crystal, symmetry, theory, "volume dependence of the magnetic moment, ∂ln m/∂ln V"
Ni2VO3(AsO4), R-3, ML-r²SCAN+U, 0.01
Ir₃Pd₄Fe, P4/mmm, ML-r2SCAN meta-GGA, 0.66
PtNi₃Ir₂Sb₄, P4̄m2, ML-r2SCAN meta-GGA, 5.70
V3O4, I41/a, ML-r²SCAN+U, 0.32
Co3Cu4, C2/m, ML-r2SCAN meta-GGA, 0.55
Ir₃MnV₂, Cmmm, ML-r2SCAN meta-GGA, 1.93
Mn3GaHfS8, R3m, ML-r2SCAN meta-GGA, 0.44
Fe₈CuY₃, R3m, ML-r2SCAN meta-GGA, 0.84
Cu₂Pd₈Zr, C2/m, ML-r2SCAN meta-GGA, 3.04
Ni₂O₅P, Pnma, ML-r²SCAN+U, 0.44
Sr₂TeRuO₆, P2₁/c, ML-r²SCAN+U, 0.34
NbPdCe, Pnma, ML-r2SCAN meta-GGA, 1.88
Hf2Mn3Au, Pmma, ML-r2SCAN meta-GGA, 1.05
Zn₂VO₇As, Cm, ML-r²SCAN+U, 0.17
Ni₂MgF₆, P4₂/mnm, ML-r²SCAN+U, 0.00
Hf₄Cu₃SrO₁₂, Im3̄, ML-r2SCAN meta-GGA, 0.09
Ga₅Pd₄Co, P4/mmm, ML-r2SCAN meta-GGA, 1.35
RuLa₂SrO₆, P2₁/c, ML-r2SCAN meta-GGA, 0.13
V2MnCoIr2Al2, P-4m2, ML-r2SCAN meta-GGA, 1.93
CuRh₄Cr, C2/m, ML-r2SCAN meta-GGA, 2.21
Zn₉Co₃Sc, C2/m, ML-r2SCAN meta-GGA, 1.06
Ir₂FeTl₆O₁₂, C2/m, ML-r²SCAN+U, 0.17
Co₃La₂Ge₅, Ibam, ML-r2SCAN meta-GGA, 2.33
Co2CrVO6, P21/c, ML-r²SCAN+U, 0.30
Fe7Cu3MoRu, Cmme, ML-r2SCAN meta-GGA, 0.78
Ca2Mn2Ge2N, C2/m, ML-r2SCAN meta-GGA, 0.64
Gd2TiO5, C2/c, ML-r2SCAN meta-GGA, 0.01
CrSbV₃O₈, R3m, ML-r²SCAN+rVV10, 0.28
MnZnMg₂O₄, I4̄2m, ML-r²SCAN+U, 0.05
IrMnO₄, P2/m, ML-r²SCAN+rVV10, 1.04
Sc₁₆Ir₇Y₆, P3̄1m, ML-r2SCAN meta-GGA, 0.85
Al₁₆Ir₇Re₆, Fm3̄m, ML-r2SCAN meta-GGA, 3.80